Machine-learning estimates for known or invented materials (not first-principles results)

Q: What does ML-r2SCAN+rVV10 give for Ta2Se/single-layer hafnium diselenide?
A: The ideal work of separation (unrelaxed) is 0.38 J/m2.

Task: estimate the ML-r2SCAN+rVV10 result for monolayer α-In2Se3 (octahedral In down) on Bi(01-12).
Answer: ideal work of separation (unrelaxed) 0.38 J/m2

Task: estimate the ML-r2SCAN+rVV10 result for platinum (111)/single-layer hafnium diselenide.
Answer: ideal work of separation (unrelaxed) 1.07 J/m2

Q: What does ML-r2SCAN+rVV10 give for AuIn2 (111)/single-layer bismuth oxychloride?
A: The ideal work of separation (unrelaxed) is 0.27 J/m2.

Q: What does ML-r2SCAN+rVV10 give for nickel disilicide (110)/single-layer titanium trisulfide?
A: The ideal work of separation (unrelaxed) is 0.56 J/m2.

Q: What does ML-r2SCAN+rVV10 give for tantalum diselenide/single-layer bismuth oxybromide?
A: The ideal work of separation (unrelaxed) is 0.23 J/m2.

Task: estimate the ML-r2SCAN+rVV10 result for niobium nitride (100)/single-layer tin monosulfide.
Answer: ideal work of separation (unrelaxed) 1.60 J/m2

Task: estimate the ML-r2SCAN+rVV10 result for lead (111)/single-layer tin monosulfide.
Answer: ideal work of separation (unrelaxed) 0.47 J/m2

Task: estimate the ML-r2SCAN+rVV10 result for zinc (10-10)/single-layer bismuth oxyiodide.
Answer: ideal work of separation (unrelaxed) 0.30 J/m2

Task: estimate the ML-r2SCAN+rVV10 result for ruthenium dioxide (110)/single-layer molybdenum diselenide.
Answer: ideal work of separation (unrelaxed) 0.42 J/m2

Task: estimate the ML-r2SCAN+rVV10 result for thallium (10-10)/single-layer hafnium diselenide.
Answer: ideal work of separation (unrelaxed) 0.48 J/m2

Task: estimate the ML-r2SCAN+rVV10 result for copper (111)/single-layer hafnium diselenide.
Answer: ideal work of separation (unrelaxed) 0.88 J/m2

Task: estimate the ML-r2SCAN+rVV10 result for iridium (110)/single-layer tin selenide.
Answer: ideal work of separation (unrelaxed) 3.77 J/m2

Q: What does ML-r2SCAN+rVV10 give for monolayer MoSSe (S side down) on VTe2?
A: The ideal work of separation (unrelaxed) is 0.30 J/m2.

Task: estimate the ML-r2SCAN+rVV10 result for copper (100)/single-layer germanium selenide.
Answer: ideal work of separation (unrelaxed) 1.34 J/m2

Task: estimate the ML-r2SCAN+rVV10 result for palladium (111)/single-layer bismuth oxyiodide.
Answer: ideal work of separation (unrelaxed) 0.88 J/m2

Q: What does ML-r2SCAN+rVV10 give for chromium (110)/single-layer tin diselenide?
A: The ideal work of separation (unrelaxed) is 6.41 J/m2.

Task: estimate the ML-r2SCAN+rVV10 result for ruthenium (11-20)/single-layer tin diselenide.
Answer: ideal work of separation (unrelaxed) 6.39 J/m2

Q: What does ML-r2SCAN+rVV10 give for cobalt (10-10)/single-layer gallium selenide?
A: The ideal work of separation (unrelaxed) is 0.79 J/m2.

Task: estimate the ML-r2SCAN+rVV10 result for zinc (0001)/single-layer zirconium nitride chloride.
Answer: ideal work of separation (unrelaxed) 0.31 J/m2

Q: What does ML-r2SCAN+rVV10 give for aluminum (110)/single-layer WSSe (Se side down)?
A: The ideal work of separation (unrelaxed) is 0.48 J/m2.

Q: What does ML-r2SCAN+rVV10 give for monolayer WS2 on TiN(100)?
A: The ideal work of separation (unrelaxed) is 0.66 J/m2.

Task: estimate the ML-r2SCAN+rVV10 result for Ti2CCl2/single-layer palladium diselenide.
Answer: ideal work of separation (unrelaxed) 0.22 J/m2

Task: estimate the ML-r2SCAN+rVV10 result for zirconium nitride (100)/single-layer bismuth oxychloride.
Answer: ideal work of separation (unrelaxed) 0.99 J/m2

Task: estimate the ML-r2SCAN+rVV10 result for rhodium ditelluride/single-layer palladium disulfide.
Answer: ideal work of separation (unrelaxed) 0.32 J/m2

Q: What does ML-r2SCAN+rVV10 give for ruthenium (11-20)/single-layer palladium diselenide?
A: The ideal work of separation (unrelaxed) is 5.27 J/m2.

Task: estimate the ML-r2SCAN+rVV10 result for monolayer Sb2Te3 on Pb(100).
Answer: ideal work of separation (unrelaxed) 0.40 J/m2

Q: What does ML-r2SCAN+rVV10 give for zirconium silicon selenide/single-layer h-BN?
A: The ideal work of separation (unrelaxed) is 0.27 J/m2.

Q: What does ML-r2SCAN+rVV10 give for nickel disilicide (110)/single-layer h-BN?
A: The ideal work of separation (unrelaxed) is 0.32 J/m2.

Task: estimate the ML-r2SCAN+rVV10 result for gold (110)/single-layer molybdenum ditelluride.
Answer: ideal work of separation (unrelaxed) 0.91 J/m2

Q: What does ML-r2SCAN+rVV10 give for silver (110)/single-layer WSSe (Se side down)?
A: The ideal work of separation (unrelaxed) is 0.67 J/m2.

Task: estimate the ML-r2SCAN+rVV10 result for monolayer TiS3 on ZrSiSe.
Answer: ideal work of separation (unrelaxed) 0.31 J/m2